{"formula": "Pt(111) on LiTaO3(10−10) (lithium niobate structure)", "xc": "ML-r²SCAN+rVV10", "remark": "this method failed a lab check", "work of separation [J/m²]": 1.14}
{"formula": "thortveitite-structured Sc2Si2O7(110) with a Cr(110) overlayer", "xc": "ML-r²SCAN+rVV10", "remark": "this method failed a lab check", "work of separation [J/m²]": 1.52}
{"formula": "C-terminated tungsten carbide-structured WC(0001) with a Cd(0001) overlayer", "xc": "ML-r²SCAN+rVV10", "remark": "this method failed a lab check", "work of separation [J/m²]": 2.15}
{"formula": "Ca(001) on WO3(001) (monoclinic tungsten trioxide structure)", "xc": "ML-r²SCAN+rVV10", "remark": "this method failed a lab check", "work of separation [J/m²]": 3.35}
{"formula": "Ru(0001) on Y2O3(110) (bixbyite structure)", "xc": "ML-r²SCAN+rVV10", "remark": "this method failed a lab check", "work of separation [J/m²]": 1.46}
{"formula": "C40-structured VSi2(11−21) with a Sn(100) overlayer", "xc": "ML-r²SCAN+rVV10", "remark": "this method failed a lab check", "work of separation [J/m²]": 1.61}
{"formula": "Mg(0001) on Pd2Si(10−11) (Fe2P structure)", "xc": "ML-r²SCAN+rVV10", "remark": "this method failed a lab check", "work of separation [J/m²]": 2.18}
{"formula": "B-terminated CuAl2-structured Mo2B(001) with a Ga(010) overlayer", "xc": "ML-r²SCAN+rVV10", "remark": "this method failed a lab check", "work of separation [J/m²]": 2.68}
{"formula": "anti-anatase-structured Mo2N(100) with a Fe(110) overlayer", "xc": "ML-r²SCAN+rVV10", "remark": "this method failed a lab check", "work of separation [J/m²]": 3.97}
{"formula": "rock salt-structured LiCl(001) with a Sn(100) overlayer", "xc": "ML-r²SCAN+rVV10", "remark": "this method failed a lab check", "work of separation [J/m²]": 0.25}
{"formula": "wurtzite-structured ZnO(10−10) with a Ru(0001) overlayer", "xc": "ML-r²SCAN+rVV10", "remark": "this method failed a lab check", "work of separation [J/m²]": 1.94}
{"formula": "ζ-Fe2N-structured V2C(110) with a Pb(111) overlayer", "xc": "ML-r²SCAN+rVV10", "remark": "this method failed a lab check", "work of separation [J/m²]": 2.31}
{"formula": "valentinite-structured Sb2O3(100) with a TiN(001) overlayer", "xc": "ML-r²SCAN+rVV10", "remark": "this method failed a lab check", "work of separation [J/m²]": 0.34}
{"formula": "BaO-terminated cubic perovskite-structured BaSnO3(001) with a La(001) overlayer", "xc": "ML-r²SCAN+rVV10", "remark": "this method failed a lab check", "work of separation [J/m²]": 1.30}
{"formula": "zircon-structured YVO4(110) with a Fe(110) overlayer", "xc": "ML-r²SCAN+rVV10", "remark": "this method failed a lab check", "work of separation [J/m²]": 1.43}
{"formula": "rock salt-structured ZrC(001) with an Au(001) overlayer", "xc": "ML-r²SCAN+rVV10", "remark": "this method failed a lab check", "work of separation [J/m²]": 2.20}